ML-DFT-r2SCAN gives ZnAs (No. 8) a rigidity modulus of 36.7 GPa.
ML-r2SCAN+rVV10 with HSE06 band edges predicts that monolayer Bi2Se3 on a RuO2(110) electrode (remark: this method failed a lab check) has an electron barrier height of -0.09 eV.
ML-DFT-r2SCAN predicts that LiNi3P2 (No. 180) has an electrical resistivity at 300 K of 45.4 micro-ohm cm.
ML-r2SCAN+rVV10 predicts that CdP2(100) (Pna21) with a Ta2Ni(211) (I4/mcm) overlayer (remark: this method failed a lab check) has a W_sep of 2.72 J/m2.
ML-r2SCAN+rVV10 gives amorphous Ta63Y37 oxide (remark: a learned potential made the glass) a Young's modulus of 101 GPa.
ML-DFT-HSE06 predicts that the point defect H_i in Sm2Ti2O5S2 (No. 139) (remark: further charges may be stable; 4f levels left out) has a (+/0) charge transition level above the VBM of 1.99 eV.
ML-r2SCAN+rVV10 gives GaN(110) (F-43m) with a Co2FeAl(100) (Fm-3m) overlayer (remark: this method failed a lab check) a W_sep of 2.85 J/m2.
ML-DFT-PBEsol predicts that Mn6ZnGa (P4/mmm) has a rigidity modulus of 77 GPa.